Neural-network predictions for materials that may not exist (not calculations):

Q: What does ML-r²SCAN+rVV10 give for NdPo in Fm-3m?
A: The modulus of rigidity is 18 GPa.

Task: estimate the ML-r²SCAN result for Sc2MoGeC in P-1.
Answer: modulus of rigidity 79 GPa

Q: What does ML-r²SCAN give for NiWHf₂ in P4/mmm?
A: The modulus of rigidity is 57 GPa.

Q: What does ML-r²SCAN give for IrNiBa₂O₆ in R3̄m?
A: The modulus of rigidity is 49 GPa.

Q: What does ML-r²SCAN give for Co₅Se₄Te₄ in C2/m?
A: The modulus of rigidity is 39 GPa.

Q: What does ML-r²SCAN give for Ta₁₅K₂SiO₃₄ in P1?
A: The modulus of rigidity is 74 GPa.

Q: What does ML-r²SCAN give for MgWGe₂₄Si₃₂P₆ in P1?
A: The modulus of rigidity is 57 GPa.

Task: estimate the ML-r²SCAN+rVV10 result for GaPoI in P21/c.
Answer: modulus of rigidity 9 GPa

Q: What does ML-r²SCAN give for In₁₅Se₁₄ in R3̄?
A: The modulus of rigidity is 11 GPa.

Task: estimate the ML-r²SCAN result for VBeAgO₄ in R3.
Answer: modulus of rigidity 30 GPa

Task: estimate the ML-r²SCAN result for Ir₂WSc in Fm3̄m.
Answer: modulus of rigidity 56 GPa

Q: What does ML-DFT-LDA give for TiGe in Pnma?
A: The modulus of rigidity is 80 GPa.